Compound & Method & Remark & Energy of formation [eV atom⁻¹] \\
\hline
amorphous Ge89Ta11 oxide & ML-DFT (r2SCAN) & a learned potential made the glass & -2.22 \\
non-crystalline MgO-Al$_2$O$_3$-SiO$_2$ (molar ratio 57.1:14.3:28.6) & ML-DFT (r2SCAN) & a learned potential made the glass & -2.97 \\
non-crystalline BaO-La$_2$O$_3$-SiO$_2$-Y$_2$O$_3$ (molar ratio 65.1:13:16.6:5.3) & ML-DFT (r2SCAN) & a learned potential made the glass & -3.09 \\
non-crystalline Se$_{43}$Ge$_{26}$Sb$_{17}$Te$_{14}$ & ML-r²SCAN+D3 & a learned potential made the glass & -0.10 \\
non-crystalline SiO$_2$-Y$_2$O$_3$-TiO$_2$ (molar ratio 75:19:6) & ML-DFT (r2SCAN) & a learned potential made the glass & -3.21 \\
amorphous Si60Al29Y11 oxynitride with 22% N & ML-DFT (r2SCAN) & a learned potential made the glass & -2.60 \\
amorphous Si51La36Y13 oxynitride with 22% N & ML-DFT (r2SCAN) & a learned potential made the glass & -2.92 \\
amorphous Si33S67 & ML-r²SCAN+D3 & a learned potential made the glass & -0.62 \\